{"compound": "cubic pyrochlore Ca2Ta2O7", "method": "ML-r2SCAN", "hole polaron binding [meV]": 320}
{"compound": "GaZrSbO6", "space_group": "P42nm", "method": "ML-r2SCAN", "hole polaron binding [meV]": 261}
{"compound": "SrAlTaO5", "space_group": "C2/c", "method": "ML-r2SCAN", "hole polaron binding [meV]": 384}
{"compound": "YN", "space_group": "Fm-3m", "method": "ML-r2SCAN", "hole polaron binding [meV]": 63}
{"compound": "ordered KGaTe0.5S1.5", "space_group": "C2", "method": "ML-r2SCAN", "hole polaron binding [meV]": 68}
{"compound": "half-Heusler NbCoGe", "method": "ML-r2SCAN", "hole polaron binding [meV]": 13.9}
{"compound": "GeB4O7", "space_group": "Pmn21", "method": "ML-r2SCAN", "hole polaron binding [meV]": 324}
{"compound": "Zn2P2S6", "space_group": "Pc", "method": "ML-r²SCAN+rVV10 and r²SCAN", "hole polaron binding [meV]": 52}
{"compound": "MgBiVO5", "space_group": "P-1", "method": "ML-r2SCAN", "hole polaron binding [meV]": 266}
{"compound": "BaSrMgAs2", "space_group": "Cmc21", "method": "ML-r²SCAN+rVV10 and r²SCAN", "hole polaron binding [meV]": 27.5}
{"compound": "SeOClF", "space_group": "Pca21", "method": "ML-r2SCAN", "hole polaron binding [meV]": 190}
{"compound": "Ag2OsO3", "space_group": "P21/c", "method": "ML-r2SCAN", "hole polaron binding [meV]": 50}
{"compound": "Ag2GaAlS4", "space_group": "I-4", "method": "ML-r²SCAN+rVV10 and r²SCAN", "hole polaron binding [meV]": 41}
{"compound": "SrCa3Si2", "space_group": "Pmc21", "method": "ML-r2SCAN", "hole polaron binding [meV]": 21.1}
{"compound": "Ca2SiO4", "space_group": "Fddd", "method": "ML-r2SCAN", "hole polaron binding [meV]": 337}
{"compound": "Mg3ScN3", "space_group": "F222", "method": "ML-r2SCAN", "hole polaron binding [meV]": 164}
{"compound": "Zn2SiO4", "space_group": "Fddd", "method": "ML-r2SCAN", "hole polaron binding [meV]": 289}
{"compound": "Cs2Mg2RhSb3O12", "space_group": "P-4", "method": "ML-r2SCAN", "hole polaron binding [meV]": 290}
{"compound": "LaHO", "space_group": "P4/nmm", "method": "ML-r2SCAN", "hole polaron binding [meV]": 211}
{"compound": "Pb3Zr2GeO9", "space_group": "P3m1", "method": "ML-r2SCAN", "hole polaron binding [meV]": 162}
{"compound": "Na3AsSe4", "space_group": "I-43m", "method": "ML-r2SCAN", "hole polaron binding [meV]": 59}
{"compound": "SrLaHfIrO6", "space_group": "Pc", "method": "ML-r2SCAN", "hole polaron binding [meV]": 193}
{"compound": "SrAlNbO5", "space_group": "C2/c", "method": "ML-r2SCAN", "hole polaron binding [meV]": 386}
{"compound": "YCuMo2O8", "space_group": "C2", "method": "ML-r2SCAN", "hole polaron binding [meV]": 170}
{"compound": "TlBrO4", "space_group": "I41/a", "method": "ML-r2SCAN", "hole polaron binding [meV]": 191}
{"compound": "PtS", "space_group": "P42/m", "method": "ML-r2SCAN", "hole polaron binding [meV]": 2.09}
{"compound": "ordered Mg0.75Cd0.25Te", "space_group": "P-43m", "method": "ML-r²SCAN+rVV10 and r²SCAN", "hole polaron binding [meV]": 35}
{"compound": "Fe2MoO6", "space_group": "P42/mnm", "method": "ML-r2SCAN", "hole polaron binding [meV]": 162}
{"compound": "AsOF", "space_group": "Pnma", "method": "ML-r²SCAN+rVV10 and r²SCAN", "hole polaron binding [meV]": 229}
{"compound": "NaSi2As3", "space_group": "Cc", "method": "ML-r2SCAN", "hole polaron binding [meV]": 11.7}
{"compound": "Ga3InP4", "space_group": "P-43m", "method": "ML-r2SCAN", "hole polaron binding [meV]": 11.5}
{"compound": "Sr3MgSiN4", "space_group": "Pnna", "method": "ML-r2SCAN", "hole polaron binding [meV]": 165}